formula & symmetry & system & functional & remark & result \\
\hline
HfMnAl6Cu7Pd27 & P21/m & - & ML-r2SCAN meta-GGA & - & estimated Eg 0.00 eV \\
rhombohedral InF3(01-12)/α-BiNbO4(010) junction & - & - & ML-r²SCAN+rVV10 with HSE06 band edges & - & valence-band edge of the film above that of the substrate -4.70 eV \\
crystalline Rh3Ti on top of a-HfO2 & - & - & ML-r2SCAN meta-GGA & a learned potential made the glass; this method failed a lab check & Φm,eff 4.46 eV \\
amorphous Si38Ge29Se28Te5 & - & - & ML-r²SCAN+rVV10 & a learned potential made the glass & formation energy relative to the pure elements -0.03 eV atom⁻¹ \\
orthorhombic BaSi2O5(100)/cubic MgAl2O4(111) junction & - & - & ML-r²SCAN+rVV10 with HSE06 band edges & - & valence-band edge of the film above that of the substrate -1.58 eV \\
Dy3Sc2Ga3O12 & No. 142 & - & ML-HSE06 hybrid DFT & without LO-TO splitting & top zone-centre optical mode 768 1/cm \\
Y2Te2S (0001) & No. 166 & - & ML-r²SCAN+rVV10 & - & ionization energy 6.13 eV \\
ScZrRu (150) & No. 63 & - & an ML model of the study of adsorption in HSE06+D4 (starting from r²SCAN's structures) & - & ΔE_ads of H (HSE06-D4) -1.27 eV \\
C2O3 & R-3c & (01-12) surface & ML-r²SCAN+rVV10 & - & ionization energy 8.03 eV \\
RuSb (10-10) & No. 194 & - & ML-RPBE & - & RPBE-calculated carbon adsorption energy ΔE_C* 2.76 eV \\
Ta(110)/1L-WS2 contact & - & - & ML-r²SCAN+rVV10 & - & work of adhesion W_adh for rigid separation 1.81 J m-2 \\
Mo3Ni on top of a-HfSiO4 & - & - & ML-r2SCAN meta-GGA & a learned potential made the glass; this method failed a lab check & Φm,eff 4.24 eV \\